A fitted model's guesses (not calculations).

compound  symmetry  theory  E_f [eV/atom]
monoclinic As5 Hf2 Mo1  Cm  ML-r²SCAN+rVV10  -0.67
orthorhombic Cu6 O24 Ru4 Sc1 Ti4  Pmm2  ML-r2SCAN  -1.85
orthorhombic Br1 O3 Sc1 Se1  Pnma  ML-r2SCAN  -2.01
Au3AsO6  P-1  ML-HSE06+D3  -0.37